Surrogate-model predictions

- tetragonal TiAl3(101)/hexagonal WC(11-20) junction: ML-predicted r2SCAN+rVV10 work of separation W_sep 4.17 J/m2
- cubic LaMg2(110)/MAX-phase V2GaC(10-10) junction: ML-predicted r2SCAN+rVV10 work of separation W_sep 1.96 J/m2
- α-W(100)/monoclinic Zn3Mo2O9(101) junction: ML-predicted r2SCAN+rVV10 (remark: this method failed a lab check: work of separation) work of separation W_sep 2.53 J/m2
- tetragonal MnIr(112)/cubic V3Si(110) junction: ML-predicted r2SCAN+rVV10 work of separation W_sep 5.49 J/m2
- tetragonal MnIr(112)/rhombohedral Y6WO12(10-11) junction: ML-predicted r2SCAN+rVV10 (remark: this method failed a lab check: work of separation) work of separation W_sep 1.87 J/m2
- cubic ZrN(100)/α-Ta(110) junction: ML-predicted r2SCAN+rVV10 work of separation W_sep 3.4 J/m2
- Cmcm ScSi(010) on Pm-3m TiIr3(110): ML-predicted r2SCAN+rVV10 work of separation W_sep 5.27 J/m2
- cubic TiIr3(100)/tetragonal V8N(110) junction: ML-predicted r2SCAN+rVV10 work of separation W_sep 5.88 J/m2
- hexagonal Cd(0001)/monoclinic HfTe3(001) junction: ML-predicted r2SCAN+rVV10 work of separation W_sep 0.63 J/m2
- hexagonal Co(10-10)/bcc Cs(110) junction: ML-predicted r2SCAN+rVV10 work of separation W_sep 1.09 J/m2
- rock-salt KH(100)/rhombohedral RbHoS2(11-20) junction: ML-predicted r2SCAN+rVV10 work of separation W_sep 0.38 J/m2
- tetragonal Zr2Si(001)/cubic AuZn(100) junction: ML-predicted r2SCAN+rVV10 work of separation W_sep 3.56 J/m2
- hexagonal Hf(10-11)/orthorhombic TiGe2(001) junction: ML-predicted r2SCAN+rVV10 work of separation W_sep 3.7 J/m2
- pyrochlore Bi2Ir2O7(110)/trigonal MgI2(0001) junction: ML-predicted r2SCAN+rVV10 (remark: this method failed a lab check: work of separation) work of separation W_sep 0.4 J/m2
- cubic YB12(100)/tetragonal ZrO2(100) junction: ML-predicted r2SCAN+rVV10 (remark: this method failed a lab check: work of separation) work of separation W_sep 2.15 J/m2
- hexagonal NbB2(0001)/cubic Cu3Au(111) junction: ML-predicted r2SCAN+rVV10 work of separation W_sep 3.98 J/m2